Machine-learning estimates, not calculations

P4/mmm FePt(101)/R-3m RbNdS2(10-14) interface / surrogate r2SCAN+rVV10 (remark: this method failed a lab check: work of separation) / work of separation W_sep: 1.05 J/m2
F-43m BN(100)/R-3c LaAlO3(01-12) interface / surrogate r2SCAN+rVV10 / work of separation W_sep: 2.97 J/m2
Pm-3m TbMg(100)/P6_3/mmc Nd(0001) interface / surrogate r2SCAN+rVV10 / work of separation W_sep: 1.81 J/m2
Pmmn CuTe(001)/R-3m KErS2(0001) interface / surrogate r2SCAN+rVV10 (remark: this method failed a lab check: work of separation) / work of separation W_sep: 0.24 J/m2